Surrogate-model predictions for real and hypothetical materials.

formula & space group & functional & ρ0λ along the best axis [×10⁻¹⁶ Ω m²] \\
\hline
In4MoIr5 & No. 123 & ML-r2SCAN & 10.0 \\